Within ML-r2SCAN+rVV10, amorphous gallium-tellurium-sulfur (10 at.% Ga, 69 at.% Te and 21 at.% S) (remark: a learned potential made the glass) is found to have a dens. of 5.14 g/cm3.
Within ML-r2SCAN+D3, amorphous Sb22Te15As13Se50 (remark: a learned potential made the glass) is found to have a formation energy E<sub>f</sub> of -0.06 eV/atom.
Within ML-r2SCAN+D4, Mo1 Se6 Ta2 (C2/m, monoclinic) is found to have a shear modulus of elasticity of 23.8 GPa.
Within ML-r2SCAN+rVV10 with HSE06 band edges, Cmcm Pd3Te2(010) on F-43m CdSe(110), fit 3 (remark: this method failed a lab check) is found to have an n-type Schottky barrier height of 0.19 eV.
Within ML-r2SCAN, C<sub>13</sub>H<sub>19</sub>NO (Cc, monoclinic) (300 K) is found to have a κ<sub>L</sub> (isotopically pure) of 1.39 W/m·K.
Within ML-r2SCAN, a (1 0 0) slab of Al1 N1 Sc3 (Cmmm, orthorhombic) is found to have an electron work function of 3.17 eV.
Within ML-r2SCAN+rVV10, 2L-InGaTe (remark: this method failed a lab check) is found to have an energy per unit area required to separate the layers of 0.305 J m-2.
Within ML-r2SCAN+rVV10, Fd-3m Pd<sub>13</sub>Te<sub>3</sub>(111) grown on P2<sub>1</sub>/c HfO<sub>2</sub>(11-1) (remark: this method failed a lab check) is found to have a work per unit area to separate the interface into two free surfaces of 1.20 J m-2.
Within ML-r2SCAN+rVV10, the neutral point defect V<sub>Pd</sub> in Hg1 Na2 Pd1 (Fm-3m, cubic) (under palladium-rich conditions) is found to have a ΔE<sub>f</sub> of 0.59 eV.
HfGa<sub>3</sub> on top of Ga<sub>2</sub>AsP(110) was studied in ML-r2SCAN with HSE06 band edges (remark: this method failed a lab check), where its n-type Schottky barrier height equals 1.04 eV.
Within ML-r2SCAN, quasi-harmonic to first order, LaSbTiO6 (P6322) is found to have a r2SCAN-calculated average linear thermal expansivity at T = 300 K of 4.9 ppm/K.
Within ML-r2SCAN, Ca2Mg2Mn36Co35Re5 (P-3m1) is found to have a bulk modulus K of 149 GPa.
amorphous Sn<sub>25</sub>Ge<sub>8.3</sub>O<sub>66.7</sub> was studied in ML-r2SCAN+rVV10 (remark: a learned potential made the glass), where its ΔE<sub>f</sub> equals -1.70 eV/atom.
Within ML-r2SCAN, Ag4 O5 Te1 (I-4, tetragonal) is found to have an electronic contribution to the dielectric constant from r2SCAN of 6.64.
The point defect B<sub>Si</sub> in strontium metasilicate (Pm-3m, cubic) was studied in an ML model of the study of a defect (r2SCAN, against HSE06's band edges, with one trapped carrier's self-interaction removed) (remark: further charges may be stable), where its defect formation energy at mid-gap under the most favorable growth conditions equals 1.27 eV.
Within ML-r2SCAN+rVV10 with HSE06 band edges, F-43m AlP(111)B on P6<sub>3</sub>mc PbI<sub>2</sub>(0001) [4H polytype], coincidence cell 2 is found to have a valence band offset ΔE<sub>v</sub> (positive if lower in the substrate) of 1.47 eV.